{"formula": "Sb", "sg": "R-3m, rhombohedral", "case": "isolated Mg impurity", "xc": "ML-r²SCAN+rVV10", "solution energy relative to the elemental solute [eV]": 0.0}